Estimated by a model fitted to DFT

formula  symmetry  system  method  remark  result
polar orthorhombic HfO2  Pca21, no. 29  Al–Co complex (Al_Hf–Co_i)  ML-predicted hybrid DFT (HSE06)  shallow levels aren't counted  charge-state transition level (+3/+2) referenced to the VBM 0.38 eV
zinc-blende SeZn  -  Zr–H complex (Zr_Zn–H_i)  ML-hybrid DFT (HSE06)  shallow levels aren't counted  charge-state transition level (+3/+1) referenced to the VBM 0.65 eV
alpha-quartz O2Si  P3221, no. 154  C–Na complex (CO–NaSi)  surrogate hybrid DFT (HSE06)  shallow levels aren't counted  charge-state transition level (−1/−2) referenced to the VBM 5.76 eV
2H-AlN  -  S–Mn complex (S_N–Mn_i)  surrogate hybrid DFT (HSE06)  shallow levels aren't counted  charge-state transition level (+2/+1) referenced to the VBM 2.58 eV
bixbyite In2O3  Ia-3, no. 206  Be–vacancy complex (BeIn–VIn)  surrogate hybrid DFT (HSE06)  shallow levels aren't counted  charge-state transition level (0/−1) referenced to the VBM 1.72 eV
beta-Ga2O3  C2/m  interstitial N next to interstitial N  ML-predicted hybrid DFT (HSE06)  shallow levels aren't counted  charge-state transition level (0/−2) referenced to the VBM 3.53 eV
α-CaF2  -  Ga–Co complex (Ga_Ca–Co_i)  ML-hybrid DFT (HSE06)  shallow levels aren't counted  charge-state transition level (+1/0) referenced to the VBM 6.69 eV
h-BN  -  Al–Mn complex (Al_B–Mn_i)  ML-estimated hybrid DFT (HSE06)  shallow levels aren't counted  charge-state transition level (+1/0) referenced to the VBM 3.03 eV
cubic O3Sc2  Ia-3, no. 206  Be–N complex (Be_i–N_i)  ML-hybrid DFT (HSE06)  shallow levels aren't counted  charge-state transition level (+5/+4) referenced to the VBM 0.26 eV
2H-S2W  P63/mmc, no. 194  Mo–Na complex (MoW–NaW)  ML-hybrid DFT (HSE06)  shallow levels aren't counted  charge-state transition level (−2/−3) referenced to the VBM 1.04 eV
cubic Y2O3  Ia-3  pair made of hafnium replacing yttrium and manganese replacing yttrium  ML-estimated hybrid DFT (HSE06)  shallow levels aren't counted  charge-state transition level (+3/+2) referenced to the VBM 0.34 eV
monoclinic ordered Hf0.5Zr0.5O2  Pc, no. 7  N–Se complex (NO–SeO), alloy with ordered site occupancy  ML-hybrid DFT (HSE06)  shallow levels aren't counted  charge-state transition level (−1/−3) referenced to the VBM 5.56 eV